Surrogate-model predictions

P63/mmc Hf2S(10-12) on C2/c ZnSiO3(110) by surrogate r2SCAN+rVV10 (remark: this method failed a lab check: work of separation) -> interface separation energy 2.32 J/m2
Nb2AlC(0001) (P63/mmc) on LaRu2(100) (Fd-3m) by surrogate r2SCAN+rVV10 -> interface separation energy 4.19 J/m2
Sc5Si3(10-10) (P63/mcm) on Na2S(111) (Fm-3m) by surrogate r2SCAN+rVV10 (remark: this method failed a lab check: work of separation) -> interface separation energy 0.92 J/m2
RuB2(001) (Pmmn) on Co(10-10) (P63/mmc) by surrogate r2SCAN+rVV10 -> interface separation energy 3.07 J/m2
F-43m TiNiSn(110) on I-42d ZnCN2(110) by surrogate r2SCAN+rVV10 -> interface separation energy 1.31 J/m2
V3Sn(100) (Pm-3n) on Cu3NbS4(100) (P-43m) by surrogate r2SCAN+rVV10 (remark: this method failed a lab check: work of separation) -> interface separation energy 1.75 J/m2
ZnS(10-10) (P63mc) [4H polytype] on SnS2(0001) (P-3m1) by surrogate r2SCAN+rVV10 -> interface separation energy 0.28 J/m2
Ba3SnO(111) (Pm-3m) on Bi3Se4(0001) (R-3m) by surrogate r2SCAN+rVV10 -> interface separation energy 1.53 J/m2